Estimates for ideal, clean interfaces

Crystal & Theory & Remark & Work of separation [J m-2] \\
\hline
face-centered cubic Rh (110) with a cubic NiAl (110) overlayer & ML-predicted r2SCAN+rVV10 & - & 4.1 \\
tetragonal TiGa3 (112) with a monoclinic Nb2Se3 (10-1) overlayer & ML-predicted r2SCAN+rVV10 & - & 0.9 \\
tetragonal Hf3Te2 (001) with a TiSi2 (111) [Fddd] overlayer & ML-predicted r2SCAN+rVV10 & - & 0.48 \\
cubic SiGe (110) with an orthorhombic YGe (010) overlayer & ML-predicted r2SCAN+rVV10 & this method failed a lab check: work of separation & 2.07 \\
tetragonal PrOBr (001) with a tetragonal FePd (101) overlayer & ML-predicted r2SCAN+rVV10 & this method failed a lab check: work of separation & 0.48 \\
α-CaF2 (110) with a hexagonal YSi2 (10-11) overlayer & ML-predicted r2SCAN+rVV10 & this method failed a lab check: work of separation & 0.68 \\
hexagonal GaS (0001) with a tetragonal CoSn2 (101) overlayer & ML-predicted r2SCAN+rVV10 & this method failed a lab check: work of separation & 0.24 \\
rhombohedral Al4C3 (0001) with an orthorhombic NdBO3 (011) overlayer & ML-predicted r2SCAN+rVV10 & - & 1.17 \\